Surrogate-model predictions

compound & method & remark & W_sep [J/m^2] \\
\hline
CsCl-type PrMg(110)/hexagonal GaN(11-20) & ML-estimated r²SCAN+rVV10 & this method failed a lab check: work of separation & 2.38 \\
Fm-3m GeTe(100) on P-421m BaS3(001) & ML-estimated r²SCAN+rVV10 & - & 0.31 \\